Machine-learned estimates follow: all values approximate what the named method would give, and none is a calculation or measurement. Some random noise has been added.

With the surrogate HSE06 functional, the pair stabilization energy (energy saved by combining two neutral defects into a neutral complex) for As at a site normally held by O immediately neighbouring one Re atom in place of a host Hf atom in HfO2 (P21/c) works out to about 1.73 eV.
Surrogate HSE06 predicts the pairwise binding energy for Sb at a site normally held by As and substitutional P on the As site on neighbouring sites in zinc-blende AlAs (remark: all defects neutral) to be 0.4 eV.
The value we adopt for the surrogate HSE06 pair binding energy of one Co atom in place of a host W atom paired with Al occupying one W site at nearest-neighbour distance in bulk 2H-WS2 (remark: all defects neutral) is about 0.8 eV.
We report the surrogate HSE06 defect binding energy (pair and separate parts all uncharged, positive means bound) for an extra Cr atom between lattice sites directly beside Mg substituting for Al in Al2O3 (C2/m) as 6.36 eV.
